| formula | method | remark | work of separation [J m-2] |
|---|---|---|---|
| bilayer of CrAgP2Se6 | ML-r2SCAN+rVV10 | this method failed a lab check | 0.26 |
| bilayer TaS4Br | ML-r2SCAN+rVV10 | this method failed a lab check | 0.25 |
| bilayer of LaBr3 | ML-r2SCAN+rVV10 | this method failed a lab check | 0.29 |
| bilayer of Bi2TeO2 | ML-r2SCAN+rVV10 | this method failed a lab check | 0.36 |
| bilayer of CrOCl | ML-r2SCAN+rVV10 | this method failed a lab check | 0.24 |
| bilayer Mg2Al2S5 | ML-r2SCAN+rVV10 | this method failed a lab check | 0.25 |
| bilayer of HfVS4 | ML-r2SCAN+rVV10 | this method failed a lab check | 0.31 |
| bilayer of YbPS4 | ML-r2SCAN+rVV10 | this method failed a lab check | 0.25 |
| bilayer of Sb3Te8 | ML-r2SCAN+rVV10 | this method failed a lab check | 0.38 |
| bilayer of TlS | ML-r2SCAN+rVV10 | this method failed a lab check | 0.36 |
| bilayer TaTe2 | ML-r2SCAN+rVV10 | this method failed a lab check | 0.41 |
| bilayer NbS2Br2 | ML-r2SCAN+rVV10 | this method failed a lab check | 0.22 |
| bilayer of Nb3SBr7 | ML-r2SCAN+rVV10 | this method failed a lab check | 0.25 |
| bilayer of Zr2AsTe2 | ML-r2SCAN+rVV10 | this method failed a lab check | 0.36 |
| bilayer TiSnSe4 | ML-r2SCAN+rVV10 | this method failed a lab check | 0.31 |
| bilayer of Ti2SbTe2 | ML-r2SCAN+rVV10 | this method failed a lab check | 0.38 |
| bilayer of Cu3S2O6Br2 | ML-r2SCAN+rVV10 | this method failed a lab check | 0.25 |
| bilayer of TaReTe4 | ML-r2SCAN+rVV10 | this method failed a lab check | 0.35 |
| bilayer of PdS2 | ML-r2SCAN+rVV10 | this method failed a lab check | 0.40 |
| bilayer of TaZr2S3 | ML-r2SCAN+rVV10 | this method failed a lab check | 0.48 |
| bilayer of ReTe2 | ML-r2SCAN+rVV10 | this method failed a lab check | 0.34 |
| bilayer of Sb2S3 | ML-r2SCAN+rVV10 | this method failed a lab check | 0.29 |
| bilayer of Ni2AsS2 | ML-r2SCAN+rVV10 | this method failed a lab check | 0.45 |
| bilayer RuSeI | ML-r2SCAN+rVV10 | this method failed a lab check | 0.31 |
| bilayer SiBi2Se4 | ML-r2SCAN+rVV10 | this method failed a lab check | 0.29 |
| bilayer of InS | ML-r2SCAN+rVV10 | this method failed a lab check | 0.24 |
| bilayer ZrNbS4 | ML-r2SCAN+rVV10 | this method failed a lab check | 0.33 |
| bilayer of MgB2Se6 | ML-r2SCAN+rVV10 | this method failed a lab check | 0.26 |
| bilayer of Sb2AsS2 | ML-r2SCAN+rVV10 | this method failed a lab check | 0.39 |
| bilayer of CsCd5Br11 | ML-r2SCAN+rVV10 | this method failed a lab check | 0.23 |
| bilayer of CaB2N2H10 | ML-r2SCAN+rVV10 | this method failed a lab check | 0.28 |
| bilayer of VNi2Te3 | ML-r2SCAN+rVV10 | this method failed a lab check | 0.36 |